Estimated by a model fitted to DFT

Compound  Method  Remark  Work of separation [J/m²]
tetragonal AlInP2(100) [zincblende (110)] on a tetragonal Tb2O2Te(103) substrate  estimated r²SCAN+rVV10  -  1
cubic BaSnO3(100) on an orthorhombic CrSBr(001) substrate  estimated r²SCAN+rVV10  -  0.3
cubic SrHg(110) on an orthorhombic Ir3Si4(100) substrate  estimated r²SCAN+rVV10  -  2
cubic FeS2(100) on an orthorhombic CdP2(110) substrate  estimated r²SCAN+rVV10  -  0.7
tetragonal PdHg(101) on a trigonal ZrTe2(0001) substrate  estimated r²SCAN+rVV10  -  0.8
P63mc Ru7B3(0001) on P-3m1 Sb2Te(0001)  estimated r²SCAN+rVV10  -  2.8
orthorhombic Ti2Se(100) on a tetragonal CaWO4(112) substrate  estimated r²SCAN+rVV10  this method failed a lab check: work of separation  1.6
hexagonal Tm(0001) on an orthorhombic NbB(111) substrate  estimated r²SCAN+rVV10  -  3.6